RuAl2 (space group Fddd) (temperature: 300) was studied in ML-r²SCAN, where its mean lattice thermal conductivity with one isotope of each element at 300 K by the Boltzmann equation in r2SCAN equals 18.5 W/(m K).
TiSn2PbO8 (space group P1) (temperature: 300) was studied in ML-r²SCAN, where its mean lattice thermal conductivity with one isotope of each element at 300 K by the Boltzmann equation in r2SCAN equals 9.2 W/(m K).
Within ML-r2SCAN+rVV10, NaCu$_{2}$VS$_{4}$ (space group P-42m) is found to have a mean lattice thermal conductivity with one isotope of each element at 300 K by the Boltzmann equation in r2SCAN of 2.69 W/(m K).
Within ML-r²SCAN, BaNd$_{2}$ZnSe$_{5}$ (space group I4/mcm) (at 300 K) is found to have an isotopically pure lattice thermal conductivity of 0.94 W/(m K).
Within ML-r2SCAN+U, Ca$_{4}$NbVFe$_{2}$O$_{12}$ (space group P2$_{1}$/c) (at 300 K) is found to have an isotopically pure lattice thermal conductivity of 3.3 W/(m K).
Ac2SF4 (space group R-3m) (at 300 K) was studied in ML-r²SCAN, where its isotopically pure lattice thermal conductivity equals 3.14 W/(m K).
BiSbSe3 (space group P21/m) (at 300 K) was studied in ML-r2SCAN+rVV10, where its isotopically pure lattice thermal conductivity equals 1.28 W/(m K).
BaHf$_{4}$N$_{6}$ (space group P2$_{1}$/m) (at 300 K) was studied in ML-r²SCAN, where its isotopically pure lattice thermal conductivity equals 5.4 W/(m K).
Zr$_{2}$CoIrAs$_{2}$ (space group Pm) (at 300 K) was studied in ML-r²SCAN, where its isotopically pure lattice thermal conductivity equals 12.1 W/(m K).
BiCrTeO$_{6}$ (space group P-1) (at 300 K) was studied in ML-r2SCAN+U, where its isotopically pure lattice thermal conductivity equals 6.0 W/(m K).
ordered Sn$_{0.25}$Ge$_{0.25}$Si$_{0.5}$ (space group I-42d) was studied in ML-r²SCAN, where its mean lattice thermal conductivity with one isotope of each element at 300 K by the Boltzmann equation in r2SCAN equals 71 W/(m K).
Within ML-r²SCAN, La4O4Te3 (space group P-1) (at 300 K) is found to have an isotopically pure lattice thermal conductivity of 2.83 W/(m K).